Surrogate-model predictions

Fm-3m NbN(100) on a P63/mmc YCuO2(11-22) substrate was studied in surrogate r2SCAN+rVV10 (remark: this method failed a lab check: work of separation), where its work of interfacial separation equals 1.6 J m⁻².

Within surrogate r2SCAN+rVV10, P21/m MoTe2(001) on a P-3m1 HfTe2(0001) substrate is found to have a work of interfacial separation of 0.3 J m⁻².

P4/nmm ZrS(001) on a P-3m1 SiTe2(10-10) substrate was studied in surrogate r2SCAN+rVV10, where its work of interfacial separation equals 0.6 J m⁻².

R3m RbIO3(11-20) on an I4/mmm Pr2O2Te(103) substrate was studied in surrogate r2SCAN+rVV10, where its work of interfacial separation equals 0.8 J m⁻².

Within surrogate r2SCAN+rVV10, P42/mnm IrO2(110) on an I4/mmm La2BiO2(101) substrate is found to have a work of interfacial separation of 2.5 J m⁻².

C2/c LiTa3O8(110) on a Fd-3m C(100) substrate was studied in surrogate r2SCAN+rVV10, where its work of interfacial separation equals 0.9 J m⁻².

Within surrogate r2SCAN+rVV10, Pm-3m SrMg(111) on a P63/mmc InGaO3(0001) substrate (remark: this method failed a lab check: work of separation) is found to have a work of interfacial separation of 2.6 J m⁻².

Within surrogate r2SCAN+rVV10, I4/mcm Hf2Si(101) on a Fm-3m Al(110) substrate is found to have a work of interfacial separation of 3.1 J m⁻².

P-31c Ti6O(0001) on a P212121 GeF2(101) substrate was studied in surrogate r2SCAN+rVV10 (remark: this method failed a lab check: work of separation), where its work of interfacial separation equals 3.4 J m⁻².